Approximate values: calculated results with some random noise added.

As for a nearest-neighbor N_O–H_i pair in bixbyite Sc2O3, the metastable transition level ε(-/2-) measured down from the CBM with approximate HSE comes out at 2.42 eV.
For a nearest-neighbor Zr_Al–N_i pair in aluminum nitride AlN, the binding energy E_b (energy released on pairing) for (Zr_Al-N_i)× formed from Zr_Al• + N_i′ expected from approximate HSE is 1.7 eV.
Next is a vertical CaI2/WSe2 heterostructure of monolayers (remark: this method failed a lab check: barrier for holes), where approximate r2SCAN+rVV10 with HSE06 band edges puts the VBO (WSe2 − CaI2) at about 2.5 eV.
As for a nearest-neighbor F_O–v_O pair in m-HfO2, the binding energy E_b (energy released on pairing) for (F_O-v_O)•• formed from F_O• + v_O• with approximate r²SCAN comes out at -0.35 eV.
Result for Al on B's site next to C on N's site in h-BN (P63/mmc), approximate PBE0 level, transition level ε(+/0) measured from the VBM: about 1.61 eV.
Approximate r2SCAN+rVV10 predicts the unrelaxed work of separation W_sep for the Pd (110)–ML h-BN interface to be about 0.07 J/m^2.
Applied to a nearest-neighbor F_i–H_i pair in Ge, approximate HSE gives the binding energy E_b (energy released on pairing) for neutral pair from neutral constituents as 2.51 eV.
For GaTe on BiTeI (remark: this method failed a lab check: barrier for holes), we find the approximate r2SCAN+rVV10 with HSE06 band edges VBO (BiTeI − GaTe) to be -1.03 eV.
Method: approximate HSE; property: metastable transition level ε(0/-) measured down from the CBM; structure: a nearest-neighbor Zr_In–v_In pair in bixbyite In2O3; value: about 0.9 eV.
Approximate r2SCAN+rVV10 with HSE06 band edges predicts the VBO (PtSe2 − CaI2) for a vertical CaI2/PtSe2 heterostructure of monolayers (remark: this method failed a lab check: barrier for holes) to be 1.31 eV.
Going by approximate HSE, the binding energy E_b (energy released on pairing) for E_F at midgap for a nearest-neighbor N_O–Sr_Hf pair in hafnium zirconium oxide HfZrO4 (Pc, #7, ordered arrangement of the alloy atoms) should be -0.76 eV.
In this work, the segregation energy normalized by the number of defects for W Σ3(112) with N_i at GB site 1 at the approximate r2SCAN (Ansatz, on a learned potential's structure, mesh ang: 24) level is about -2.3 eV.
For In0.5Al0.0625Ga0.4375P/In0.5Al0.4375Ga0.0625P, strained to GaAs (110), approximate HSE06 with spin–orbit coupling gives the CBO (In0.5Al0.4375Ga0.0625P − In0.5Al0.0625Ga0.4375P) as about -0.14 eV.
Entry for a nearest-neighbor Al_Hf–W_Hf pair in hafnium zirconium oxide HfZrO4 (Pc, #7, ordered arrangement of the alloy atoms): approximate HSE transition level ε(+/0) measured from the VBM = about 3.42 eV.
Note that the approximate HSE transition level ε(0/-) measured down from the CBM for a nearest-neighbor v_Hf–H_i pair in o-HfO2 (Pca2_1, #29) (remark: the host may rearrange around v_Hf–H_i(0)) is 4.33 eV.
The entry for interstitial Be diffusion in magnesium oxide MgO (+2 charge state) records the approximate HSE barrier to long-range migration in three dimensions as about 2.3 eV.
Question: For C on Si's site next to interstitial Cu in diamond cubic Si (Fd-3m), what is the binding energy E_b (energy released on pairing) for E_F at midgap in approximate HSE? Answer: about -0.29 eV.
Question: For Ar migration by the interstitial mechanism in YOF (R-3m, rhombohedral, charge 0), what is the migration energy in the (0 0 1) plane in approximate r²SCAN? Answer: about 0.55 eV.
